ML-r2SCAN+rVV10 with HSE06 band edges gives Cu(111) on Ga2O3(100) (β-gallia structure) an electron barrier of 0.60 eV.

ML-r2SCAN+rVV10 with HSE06 band edges gives the Pb(111)/M′-fergusonite-type YTaO4(−111) interface an electron barrier of 1.48 eV.

ML-r2SCAN+rVV10 with HSE06 band edges gives the CuPd(110)/scheelite-type SrMoO4(001) interface an electron barrier of 1.20 eV.

ML-r2SCAN+rVV10 with HSE06 band edges predicts that the Co(0001)/orthorhombic perovskite-type NaTaO3(010) interface has an electron barrier of 0.40 eV.

ML-r2SCAN+rVV10 with HSE06 band edges gives the Na(110)/rock salt-type CaO(110) interface an electron barrier of 1.45 eV.

ML-r2SCAN+rVV10 with HSE06 band edges gives the Ce(111)/rhombohedral oxyfluoride-type YOF(0001) interface an electron barrier of 1.67 eV.

ML-r2SCAN+rVV10 with HSE06 band edges predicts that the Mg(0001)/K2NiF4-type Sr2TiO4(001) interface has an electron barrier of -0.04 eV.

ML-r2SCAN+rVV10 with HSE06 band edges predicts that Cr(110) on Sc2Si2O7(111) (thortveitite structure) has an electron barrier of 1.83 eV.